Estimates, from a fitted model

# ML-estimated E_g [eV]; ML-estimated bulk modulus [GPa]; ML-estimated Debye temperature [K]
Rh(ClO3)3, 2.8 18.4 244
NaEuGeS4 (P2_1), 1.8 32.6 226
Sr(NH3)2Cl2, 6.1 25.7 317
Rb3IO, 2.4 17.7 154
Na5Si0.9Ge0.1As3, 1.5 28.3 266
Sr3Cr2O5Cl2, 2.5 89 380
NaGdSe2, 3.0 39.8 235
Ca2Mn2OSb2 (P63/mmc), 0.78 52 278
RuO0.098S1.862, 1.4 191 534
Al3BTeO9, 5.2 156 657
MgMn2N2, 1.6 121 538
Ba3CdO4, 3.3 80 280
Ca10Ge16B6O15.3S35.7, 3.7 44.1 317
Br5.9I0.1Rb2Sn, 2.8 12.4 127
LiBeAs0.98Se0.02, 1.8 53 469
La0.03Ca0.97I2, 5.8 14.4 140
HfSiTe4, 0.79 28.4 176
CsPdZrS3, 1.2 35.7 204
Rb2Sn(AuS2)2, 2.8 16.6 135
Cs2HfCu2Se4, 2.3 27.2 176
LaO2, 4.5 146 412
Si0.05Ge0.95 (Fd-3m), 0.78 74 372
Cd0.76Zn0.24Se, 1.8 55 199
CuGa0.63In0.37Se2, 1.3 62 244